Cs7Sc8Hg7I42OF (P3m1) by ML-r2SCAN => effective mass of electrons 1.23 m_e